To the reader: each result here is what a machine-learned model estimates the named functional would give, not a calculation or measurement. Some random noise has been added.

Q: What is the ML-estimated HSE06 binding energy (positive if they attract) (between neutral defects) for the beryllium–sodium complex (BeSi–NaSi) in silicon-I? A: about 1.69 eV.
Based on ML-estimated HSE06, the association energy (neutral pair from neutral constituents, positive means attraction) for an Al substitutional neighboring Ti in an interstitial position in silicon-I is estimated at 1.71 eV.
The ML-estimated HSE06 prediction for the binding energy of the complex (positive if bound) for neutral defects of interstitial Hf next to interstitial Mo in diamond cubic Si (Fd-3m) is 1.3 eV.
Property: interstitial detachment energy (cost of moving the added interstitial far from the cluster, all species neutral); system: the aluminum interstitial trapped by a complex of one vacancy and two Zn on adjoining lattice sites in diamond cubic silicon (No. 227); ML-estimated HSE06 value: about 3.72 eV.
When Ge containing interstitial chlorine attached to a vacancy whose nearest neighbours include two P (remark: all defects neutral) is treated with ML-estimated HSE06, the stepwise interstitial binding energy is 3.0 eV.
If you need the pairing energy (neutral pair from neutral constituents, positive if bound) for the Br(Si)–Pt(Ge) pair in zincblende SiGe (chemically ordered alloy), ML-estimated HSE06 gives about 1.94 eV.
Entry for Al on Ge's site next to interstitial Na in diamond-cubic Ge (Fd-3m): ML-estimated HSE06 binding energy (positive if they attract) (between neutral defects) = 0.8 eV.
Method: ML-estimated HSE06; property: binding energy for neutral defects (positive means attraction); structure: the Zr–Nb complex (Zr_i–Nb_Si) in Si (silicon); value: 1.4 eV.
The entry for Fe on Si's site next to H on Si's site in diamond cubic Si (Fd-3m) records the ML-estimated HSE06 binding energy Eb (neutral pair from neutral constituents, positive means attraction) as about 2.0 eV.
At the ML-estimated HSE06 level, the binding energy of the complex (positive = bound) for neutral pair from neutral constituents for Re on Si's site next to interstitial F in diamond cubic Si (Fd-3m) is 1.0 eV.
At the ML-estimated HSE06 level, the binding energy for neutral defects (energy cost of separating the pair) for the lithium–silver complex (Liᵢ–Ag_Si) in elemental silicon-I is about 1.44 eV.
The pair binding energy (energy cost of separating the pair) for neutral pair from neutral constituents for substitutional lanthanum neighboring niobium in an interstitial position in diamond-cubic germanium (Fd-3m), according to ML-estimated HSE06, is 2.1 eV.
This section concerns a beryllium substitutional on silicon next to a rhenium substitutional on silicon in zinc-blende SiGe (long-range-ordered alloy), whose E_bind (neutral pair from neutral constituents, energy cost of separating the pair) in ML-estimated HSE06 is 0.4 eV.
The ML-estimated HSE06 Eb (positive means attraction) for neutral pair from neutral constituents for a defect pair of chromium in an interstitial position and sodium in an interstitial position in diamond cubic silicon (Fd-3m, cubic) is about 0.8 eV.
ML-estimated HSE06 | Cu on Ge's site next to Li on Si's site in zinc-blende SiGe (F-43m, an ordered alloy) | E_bind (positive if bound) for neutral pair from neutral constituents | about 1.34 eV
Note that the ML-estimated HSE06 incremental binding energy (separate cluster and interstitial minus the combined complex, all neutral) for a single Sb3V defect in Si after capturing the N_i defect is 0.7 eV.
Result for Sr on Ge's site next to interstitial S in zinc-blende SiGe (F-43m, an ordered alloy), ML-estimated HSE06 level, binding energy (neutral pair from neutral constituents, energy released on pairing): about 2.5 eV.
The short answer is that the ML-estimated HSE06 binding energy (positive means attraction) for neutral pair from neutral constituents for the Cr–B complex (Cr_Ge–B_i) in α-germanium is about 2.6 eV.
